Estimates for ideal, clean interfaces

film of Pm-3m LiTl (110) on Cmcm Nb2B3 (010)
functional: estimated r²SCAN+rVV10
work of separation (WoS): 2.2 J/m²

film of P63/mmc PtSn (10-10) on Fd-3m LaRh2 (100)
functional: estimated r²SCAN+rVV10
work of separation (WoS): 3 J/m²

film of C2/m BiSe2 (10-1) on Immm Rb2PtS2 (011)
functional: estimated r²SCAN+rVV10
work of separation (WoS): 0.6 J/m²

film of Fddd TiGe2 (010) on Pm-3m LiTl (111)
functional: estimated r²SCAN+rVV10
work of separation (WoS): 1.6 J/m²

Fm-3m PmPo(100) on Fm-3m SrTe(100)
functional: estimated r²SCAN+rVV10
remark: this method failed a lab check: work of separation
work of separation (WoS): 0.9 J/m²

film of P63/mmc SrIn2P2 (0001) on F-43m BeTe (111)B
functional: estimated r²SCAN+rVV10
work of separation (WoS): 0.9 J/m²

film of Pm-3m LaPd3 (100) on Pm-3m YPt3 (110)
functional: estimated r²SCAN+rVV10
work of separation (WoS): 3.7 J/m²

film of Pm-3m Ti3InN (110) on Im-3m Nb (111)
functional: estimated r²SCAN+rVV10
work of separation (WoS): 4.6 J/m²

film of Fd-3m YNi2 (100) on P63/mmc Tl (0001)
functional: estimated r²SCAN+rVV10
work of separation (WoS): 1.9 J/m²

film of F-43m ThNiSn (110) on P2/c MgWO4 (010)
functional: estimated r²SCAN+rVV10
work of separation (WoS): 0.9 J/m²

film of P6/mmm LaGa2 (10-12) on Fm-3m Al (100)
functional: estimated r²SCAN+rVV10
work of separation (WoS): 1.8 J/m²

film of P-6m2 WC (10-10) on F-43m InP (111)B
functional: estimated r²SCAN+rVV10
remark: this method failed a lab check: work of separation
work of separation (WoS): 1.9 J/m²

film of C2/m Hf2Te (001) on Cmcm BaPd (010)
functional: estimated r²SCAN+rVV10
work of separation (WoS): 0.9 J/m²

P6/mmm ThNi2(0001) on Pm-3m HfIr3(111)
functional: estimated r²SCAN+rVV10
work of separation (WoS): 4.5 J/m²

film of I-42d CuInSe2 (110) on P-62m SrP (10-10)
functional: estimated r²SCAN+rVV10
work of separation (WoS): 1.1 J/m²

film of Pmn21 Cu2ZnSiS4 (110) on P63mc AlN (10-10)
functional: estimated r²SCAN+rVV10
work of separation (WoS): 0.9 J/m²

film of Cmcm YGe (001) on P63/mmc Mg (0001)
functional: estimated r²SCAN+rVV10
work of separation (WoS): 1.4 J/m²

B-terminated ReB2 (0001) covered by CoAl (110)
functional: estimated r²SCAN+rVV10
remark: this method has passed no lab check, and failed one on pairs that react
interfacial cleavage energy: 3.3 J/m²

film of F-43m GaSb (110) on P63/mmc Na3P (0001)
functional: estimated r²SCAN+rVV10
work of separation (WoS): 0.4 J/m²

Im-3m Na(110) on Pm-3m VTc(111)
functional: estimated r²SCAN+rVV10
work of separation (WoS): 1.4 J/m²

Al3Sc(111) on C(0001) (graphite structure)
functional: estimated r²SCAN+rVV10
remark: this method failed its lab check
interfacial cleavage energy: 0.3 J/m²

Fd-3m LaMg2(111) on Pm-3m NdCd(111)
functional: estimated r²SCAN+rVV10
work of separation (WoS): 1.8 J/m²

film of Fm-3m SnTe (100) on I4/mmm Ca4P2O (001)
functional: estimated r²SCAN+rVV10
work of separation (WoS): 1 J/m²

film of Pnma Pd3B (010) on P-62m Pd2Si (0001)
functional: estimated r²SCAN+rVV10
work of separation (WoS): 3 J/m²